A fitted model's guesses for possibly hypothetical materials (not calculations).

Calculations on Cs3Sr2Cl7 in I4/mmm with ML-r2SCAN+rVV10 yield a me* of 0.45 mₑ.

Calculations on lead in iridium at 400 K with ML-r2SCAN yield a free energy of solute segregation to grain boundaries of -1.32 eV.

Calculations on a-Ga–Te–Se (14 at.% Ga, 21 at.% Te and 65 at.% Se) with ML-r2SCAN+rVV10 (remark: a learned potential made the glass) yield a per-atom formation energy of -0.14 eV per atom.

Calculations on NbNi14Pt7 in P21/m with ML-r2SCAN yield a predicted VBM–CBM gap of 0.00 eV.

With ML-r2SCAN, we obtain for RbMg2CoH8 in P-3m1 a me* of 0.70 mₑ.

With ML-r2SCAN, we obtain for Tb2Ti28Mn7AlIr35 in P-42m (remark: 4f levels left out) a predicted VBM–CBM gap of 0.00 eV.

With ML-r2SCAN, we obtain for Ga and Sn on each other's sites in Ga4Sn3O12 in P1 (charge: 0) a total energy change on exchanging the positions of two nearby atoms of 0.25 eV.

With ML-r2SCAN, we obtain for the 4H-SiC (0001)/Mo3Si interface an interfacial energy per unit area (γ_int) of 2.24 J m-2.

With ML-r2SCAN+rVV10, we obtain for the KNa2CuBr4 (010) surface in Cmcm an ionization potential of 4.58 eV.

With ML-HSE06, we obtain for BeTe2 in Pbca a predicted VBM–CBM gap of 1.23 eV.

Calculations on Mg3P4O13 in P-1 with ML-HSE06 yield a high-frequency relative permittivity of 2.45.

Calculations on a crystalline VLaC2 gate on a-HfO2 with ML-r2SCAN (remark: a learned potential made the glass; this method failed a lab check) yield an effective metal work function of 3.53 eV.

Calculations on amorphous Fe55Si45 oxide with ML-r2SCAN+rVV10 (remark: a learned potential made the glass) yield a mass per unit volume of 3.43 g/cm3.

Calculations on Sr and Bi on each other's sites in SrSn2Bi2As4 in P-3m1 (charge: 0) with ML-r2SCAN yield a total energy change on exchanging the positions of two nearby atoms of 0.81 eV.

With ML-r2SCAN, we obtain for Y2MgZn3 in P4/mmm a bulk modulus of 62 GPa.

Calculations on N_O in Sr2Li3Al3Si6O20 in Pma2 (at the chemical potential limit most favorable to the defect) with ML-r2SCAN with HSE06 band edges (remark: further charges may be stable) yield a defect formation energy E^f for a mid-gap Fermi level of 1.81 eV.

Calculations on amorphous Si91La9 oxide with ML-r2SCAN (remark: a learned potential made the glass) yield a ΔE_form of -2.99 eV per atom.

With ML-r2SCAN+rVV10, we obtain for the Tl4In2Te5 (10-10) surface in P31m a surface energy per unit area of 0.34 J m-2.

Calculations on Ba3AuAl4 in Pmmn with ML-r2SCAN yield a free-carrier plasma frequency of 2.25 eV.

With ML-r2SCAN+rVV10 with HSE06 band edges, we obtain for the PdSe2 monolayer/Cu (100) interface (remark: this method failed a lab check) a φBn of 0.89 eV.

Calculations on a Tc3Pt gate on a-HfO2 with ML-r2SCAN (remark: a learned potential made the glass; this method failed a lab check) yield an effective metal work function of 4.30 eV.

Calculations on Va_Sb in Al2InGa3Sb6 in Cc with ML-r2SCAN+rVV10 with HSE06 band edges (remark: further charges may be stable) yield a (0/-1) thermodynamic transition level above the valence band edge of 0.32 eV.

Calculations on CaLi2SiSe2S2 in C2 with ML-HSE06 yield a high-frequency relative permittivity of 4.69.

With ML-r2SCAN+rVV10 with HSE06 band edges, we obtain for Va_As in SrCa2As2 in P-3m1 (at the chemical potential limit most favorable to the defect) (remark: further charges may be stable) a defect formation energy E^f for a mid-gap Fermi level of 0.74 eV.